amorphous Si0.46Li0.41Ti0.13O1.385; ML-r2SCAN+rVV10 (remark: a learned potential made the glass); Young's modulus 74 GPa
Ga0.8125Al0.1875N/Al0.75In0.25N (substrate: GaN(10−10)); ML-HSE06 with spin–orbit coupling (remark: this method failed a lab check); electron barrier from the first layer into the second -0.15 eV
Bi-II, cobalt dissolved at low concentration; ML-r2SCAN+rVV10; heat of solution from its element 1.84 eV
In6Fe5Co3O20 (indium iron cobalt oxide) (R3), at T = 300 K; ML-r2SCAN+U; isotopically pure lattice thermal conductivity 8.3 W/(m K)
HgBiSb (mercury bismuth antimonide) (C2/m); ML-HSE06; predicted band gap 0.00 eV
RuTcO4 (ruthenium technetium oxide) (P21/c), (100) slab; ML-r2SCAN+rVV10; work function 5.72 eV
NdBiHf2O7 (neodymium bismuth hafnium oxide) (Cc), (021) slab; ML-r2SCAN (remark: 4f levels left out); ionization potential 5.95 eV
Ba5Sb4 (Cmce), S on Sb's site; ML-HSE06 (remark: further charges may be stable); transition level above valence band (+1/0) 0.41 eV
Sr2RuTeS6 (P312); ML-r2SCAN+U; hole mass 1.99 m_e
Tl4SnTe2Se (I4/mcm); ML-r2SCAN+rVV10; energy of formation -0.36 eV per atom
β-Ga2O3 (100) contacted by AuGa2; ML-r2SCAN; interface energy 1.23 J/m²
3C-SiC (100) contacted by Sn4As3; ML-r2SCAN; interface energy 1.55 J/m²
Sc2MoO6 (scandium molybdenum oxide) (C2/c); an ML model of an optimally tuned hybrid with spin-orbit coupling; predicted band gap 3.94 eV
SrCr5CoP3PdRu (P-6m2); ML-r2SCAN; plasma frequency 1.88 eV
NaTiH2Cl8 (C2/m); ML-HSE06; predicted band gap 2.60 eV
MgZr2C (magnesium zirconium carbide) (R3m), neutral Vac_C, under carbon-rich conditions; ML-r2SCAN; defect formation energy 2.93 eV
K2CoP2 (potassium cobalt phosphide) (Cmcm); ML-HSE06; predicted band gap 1.08 eV
Sc2GeSe (P63/mmc); ML-HSE06; predicted band gap 0.00 eV
Hf-Al compound HfAl (P4/mmm); ML-r2SCAN; shear modulus 69 GPa
RaCoTeO6 (C2); ML-HSE06; predicted band gap 3.06 eV
Rb2CaVF6 (rubidium calcium vanadium fluoride) (Fm-3m); ML-r2SCAN+U+rVV10; predicted band gap 2.76 eV
Sc-Cu compound ScCu2 (Imma), (011) slab; ML-RPBE; adsorption energy of H by RPBE -0.50 eV
GaN (0001) contacted by Mo2N; ML-r2SCAN with HSE06 band edges (remark: this method failed a lab check); electron barrier 1.02 eV
Fm-3m Al(110) on Fm-3m PbTe(100); ML-r2SCAN+rVV10 with HSE06 band edges (remark: this method failed a lab check); electron barrier -0.36 eV
Cs2WCl2F4 (C2/m); ML-r2SCAN+U; hole mass 23.3 m_e
amorphous N-Si-H-B (26 at.% Si, 20 at.% H and 19 at.% B, balance N, 2.639 g/cc); ML-r2SCAN+rVV10 (remark: a learned potential made the glass); Young's modulus 205 GPa
NaAsS2 (R-3), (10-11) slab; ML-r2SCAN; surface energy 0.22 J/m²
Ge2ON2 (Pmma), migration of the O vacancy, ion charge: -2, path: the easiest; ML-HSE06 on a learned potential's paths; migration barrier 1.48 eV
amorphous Zr70Hf21Al9 oxide; ML-r2SCAN+rVV10 (remark: a learned potential made the glass); density 6.22 g/cm³
AgPS (Pnma), F_S; ML-r2SCAN with HSE06 band edges (remark: further charges may be stable); transition level above valence band (+1/0) 0.48 eV
Sn4GeP4 (P-6); ML-HSE06; predicted band gap 0.12 eV
ZrZn18Te16Br2Cl4 (P2); ML-HSE06; predicted band gap 1.03 eV